Neural-network predictions:

## hexagonal In9 Ir2 Y1 [P6/mmm]
ML-r2SCAN meta-GGA results
universal anisotropy index: 0.8

## trigonal Al1 La1 Si2 [P3m1]
ML-r2SCAN meta-GGA results
density: 4.1 g/cm³

## tetragonal Ge32 Sc1 Zr7 [I4₁/a]
ML-r2SCAN meta-GGA results
formation energy with spin-orbit coupling: -0.3 eV/atom

## hexagonal Mn3 O8 Pd1 [P6₃mc]
ML-r2SCAN+U shifted to the HSE06 gap results
efficiency of an ideal solar cell 0.5 μm thick by direct absorption: 8 %